| compound | symmetry | system | functional | VBM depth below vacuum [eV] |
|---|---|---|---|---|
| CoMn2(AsO4)2 | #2 | (001) face | ML-r²SCAN+U | 6.24 |